Estimated by a model fitted to DFT

formula  symmetry  system  functional  result
CaF2  Fm-3m  C on F's site next to Mn on Ca's site  ML-predicted HSE  complex binding energy (isolated defects minus complex) for neutral pair from neutral constituents 2.04 eV
4H-SiC  -  substitutional As impurity at the Si site paired with a substitutional S impurity at the C site (AsSi–SC)  ML-estimated HSE  complex binding energy (isolated defects minus complex) for (As_Si–S_C)³⁺ from As_Si⁺ + S_C²⁺ -1.49 eV
monoclinic HfO₂  P2₁/c  substitutional C impurity at the O site paired with a substitutional W impurity at the Hf site (CO–WHf)  ML-predicted HSE  complex binding energy (isolated defects minus complex) for (C_O–W_Hf)⁻ from C_O²⁻ + W_Hf⁺ 2 eV
cubic Sc₂O₃  -  substitutional Ti impurity at the Sc site paired with a Na interstitial (Ti_Sc–Naᵢ)  surrogate HSE  complex binding energy (isolated defects minus complex) for (Ti_Sc–Naᵢ)⁰ from Ti_Sc⁻ + Naᵢ⁺ 0.68 eV
cubic In₂O₃  -  substitutional Sn impurity at the In site paired with a Li interstitial (Sn_In–Liᵢ)  ML-HSE  complex binding energy (isolated defects minus complex) for Fermi level at the host's own trapped hole's level -0.35 eV
rutile SnO₂  P4₂/mnm  substitutional Sc impurity at the Sn site paired with a substitutional Zn impurity at the Sn site (ScSn–ZnSn)  surrogate HSE  complex binding energy (isolated defects minus complex) for (Sc_Sn–Zn_Sn)⁻ from Sc_Sn⁻ + Zn_Sn⁰ 0.85 eV
InGaZnO₄  P2/m  substitutional Si impurity at the In site paired with a Fe interstitial (Si_In–Feᵢ), alloy with ordered site occupancy  ML-HSE  complex binding energy (isolated defects minus complex) for (Si_In–Feᵢ)⁴⁺ from Si_In⁺ + Feᵢ³⁺ -0.37 eV
monoclinic ZrO₂  P2₁/c  substitutional Y impurity at the Zr site paired with a Zr vacancy (YZr–VZr)  ML-HSE  complex binding energy (isolated defects minus complex) for (Y_Zr–V_Zr)⁵⁻ from Y_Zr⁻ + V_Zr⁴⁻ -0.5 eV
theta-Al₂O₃  -  substitutional Sn impurity at the Al site paired with a Cl interstitial (Sn_Al–Clᵢ)  estimated HSE  complex binding energy (isolated defects minus complex) for E_F at the CBM 0.3 eV
zinc-blende AlAs  F-43m  Si on Al's site next to Sn on Al's site  ML-estimated HSE  complex binding energy (isolated defects minus complex) for neutral pair from neutral constituents -0.15 eV
cubic Y₂O₃  Ia3̄  substitutional C impurity at the O site paired with an O interstitial (C_O–Oᵢ)  estimated HSE  complex binding energy (isolated defects minus complex) for (C_O–Oᵢ)²⁻ from C_O⁰ + Oᵢ²⁻ 0.94 eV
cubic ZnSe  -  substitutional Be impurity at the Zn site paired with a substitutional Ga impurity at the Zn site (BeZn–GaZn)  estimated HSE  complex binding energy (isolated defects minus complex) for E_F at the VBM 0.1 eV